Output of a DFT surrogate (not calculations):

[ML-r2SCAN, quasi-harmonic to first order] BaPt3S6 (Immm): r2SCAN-calculated average linear thermal expansivity at room temperature = 7.5 10⁻⁶/K
[ML-r2SCAN+rVV10] monoclinic ordered ZnSnSb0.6As0.5P0.9 (C2/c), at 300 K: monoisotopic lattice thermal conductivity = 8.6 W/(m·K)
[ML-r²SCAN] W3Sn on amorphous HfO2 (remark: a learned potential made the glass): unrelaxed W_sep = 0.74 J/m^2
[ML-r²SCAN] cubic InPtPdSc (F-43m): heat of formation = -0.96 eV atom⁻¹
[ML-r2SCAN with HSE06 band edges] triclinic ordered Hf0.25Zr0.75O2 (P1), cobalt-on-zirconium substitution (CoZr) (remark: further charges may be stable): (-1/0) CTL above the VBM = 1.38 eV
[ML-r2SCAN+U+rVV10] Ti3TeCl7 (P3m1): effective mass of a hole (m*h) = 5.8 mₑ
[ML-r²SCAN] hexagonal Hf3ZnSbWC2 (P-6m2): heat of formation = -0.55 eV atom⁻¹
[ML-r2SCAN+D3] non-crystalline AsSbSe (atomic ratio As:Sb:Se = 9:12:79) (remark: a learned potential made the glass): per-atom formation energy = 0.01 eV atom⁻¹
[ML-r²SCAN] amorphous SiO2/HfO2 with a mixed-oxide dipole layer (75% Nd, 25% Y) (remark: a learned potential made the glass; this method failed a lab check; the HfO2 is largely crystalline): Vth change = -0.545 V
[ML-r2SCAN+rVV10] non-crystalline Si–Ti–O–N (22.7 at.% Si, 15.8 at.% Ti, 30.8 at.% O and 30.8 at.% N) (remark: a learned potential made the glass): modulus of elasticity = 146 GPa
[ML-HSE] monoclinic WCrO4F (C2/c): high-frequency dielectric constant ε∞ = 4.10
[ML-r²SCAN] GaP (110)/RhSn2 interface: interfacial energy γ = 0.95 J/m^2
[ML-HSE] orthorhombic Ga2LiAs5S20 (Pmmn): high-frequency dielectric constant ε∞ = 4.74
[ML-r²SCAN] rhombohedral GaScAc2O6 (R-3): CBM effective mass = 1.23 mₑ
[ML-r²SCAN] orthorhombic RhNiSc (Imma): elastic shear modulus = 67 GPa
[ML-HSE] triclinic In17O21N3 (P1), nitrogen self-interstitial (N_i) (remark: further charges may be stable): (-1/0) CTL above the VBM = 2.01 eV
[ML-HSE] monoclinic Si36Bi2B2C33O4(001) surface (C2/m), from the bulk band edges: ionization potential = 5.16 eV
[ML-r2SCAN+rVV10 with HSE06 band edges] tetragonal TiH2 (101) contact to rhombohedral Sb2TeSe2 (0001) (remark: this method failed a lab check): n-type SBH = -0.32 eV
[ML-r²SCAN] Cr6Al5Si (Cmmm): plasma energy = 2.58 eV
[ML-r2SCAN+rVV10] monoclinic Cs5H3Br2 (C2/m): predicted band-gap energy = 3.18 eV
[ML-r²SCAN] orthorhombic Hf2YSrN4(010) surface (Imma): E_surf = 1.01 J/m^2
[ML-r²SCAN] fcc Cu, isolated Al impurity: E_sol relative to the pure solute element = -0.76 eV
[ML-r2SCAN+rVV10] cubic ZrSrNaSbO6 (F-43m): effective mass of a hole (m*h) = 2.06 mₑ
[ML-HSE] tetragonal ordered CaTe0.2S0.8(1110) surface (I-4m2), from the bulk band edges: ionization potential = 4.70 eV